{"formula": "Na2Se (110) (Fm-3m) deposited on ZnSe (110) (F-43m)", "xc": "ML-r2SCAN+rVV10 with HSE06 band edges", "VBM of Na2Se relative to ZnSe [eV]": -0.67}
{"formula": "SrLaCuTe2Se", "sg": "Cmcm", "xc": "ML-r2SCAN+rVV10", "predicted E_gap [eV]": 1.02}
{"formula": "Rh3Hf2Sn2", "sg": "C2/m", "xc": "ML-r2SCAN", "G [GPa]": 55}
{"formula": "Ag2Al2Se3O", "sg": "C2", "xc": "ML-HSE06 with spin-orbit coupling where it matters, averaged at 300 K, over all directions", "⟨m_h*⟩ (HSE06) [m_e]": 0.98}